Estimates, from a fitted model

For each compound: ML-estimated band-gap energy [eV]; ML-estimated melting point [K]; ML-estimated polycrystalline bulk modulus [gigapascals]; ML-estimated formation enthalpy [eV/atom]
Ba2SrS3 | 3.86, 2153, 48.2, -2.41
Fe₃PO₄F₃ | 3.51, 1254, 95, -2.27
CrNaP₂S₆ | 1.63, 1006, 23.3, -0.70
RbSmSnS4 (P212121) | 2.58, 1221, 24.9, -1.45
DyRbSe₂ | 3.05, 1716, 39.8, -1.97
KPS₆ | 2.88, 636, 14.2, -0.56
Cs₃Sb₁.₄₄Bi₀.₅₆Cl₉ (P321) | 2.81, 862, 13.7, -1.59
NiSb2Se6 | 0.62, 850, 40.1, -0.24
Cu2NI3.8Cl0.2 | 1.41, 559, 18.7, -0.02
KSc₀.₉In₀.₁Se₂O₆ | 5.04, 1137, 32.5, -1.91
PtC₄O₂I₂ | 2.22, 681, 12.0, -0.19
InTlSe₁.₂₈S₀.₇₂ | 1.73, 959, 29.9, -0.59
K2O8Pd3 | 1.19, 1148, 64, -0.84
Cu₁.₇₂Zn₀.₂₈P₂O₇ | 2.92, 1203, 75, -1.97
SnRb₂Cl₄I₂ | 2.40, 705, 11.6, -1.46
CuNd₂SrO₅ | 2.13, 2140, 129, -2.98